# Learned estimates of DFT results (not simulated directly)

We ran ML-r2SCAN on amorphous Si65N21O11H3 at 2.353 g/cm³ (remark: a learned potential made the glass) and found that its static relative permittivity is 12.
When a N dopant on an O site in tetragonal Sr₃GeO₅ (P4/ncc) is calculated with ML-r2SCAN with HSE06 band edges (remark: further charges may be stable), the transition level ε(+1/0) measured from the VBM is 0.6 eV.
We ran ML-r2SCAN with hybrid band edges on Si₀.₈Y₀.₂O₁.₉/Si₃Ge (remark: a learned potential made the glass; this method failed a lab check) and found that its conduction band discontinuity (Si₀.₈Y₀.₂O₁.₉ minus Si₃Ge) is 2.9 eV.
We ran ML-r2SCAN+rVV10 with HSE06 band edges on Pd(100)/hexagonal GaN(112̄0) (remark: this method failed a lab check) and found that its ΦBn is 1.5 eV.
We ran ML-r2SCAN on tetragonal AlW₂Si₃ (P4mm) and found that its plasma energy ħω_p is 3.7 eV.
We ran an ML model of the study of adsorption in HSE06 (starting from r2SCAN's structures) on rhombohedral Au₄Sc₃Ti₆N₆(0001) (R3̄m) and found that its adsorption energy E_ads of OH calculated with the HSE06 hybrid functional is 1.2 eV.
We ran ML-HSE06 on the (110) surface of CdBrCl2 (P-1) (from the bulk band edges) and found that its ionisation energy is 7.7 eV.
We ran ML-r2SCAN on orthorhombic Zn₃Sn₈Ba₃ (Immm) and found that its plasma energy ħω_p is 3.8 eV.